Properties predicted by machine learning

Q: What does ML-r2SCAN give for ScAgClF11 (P-1, No. 2)?
A: The Young's modulus is 17.6 GPa.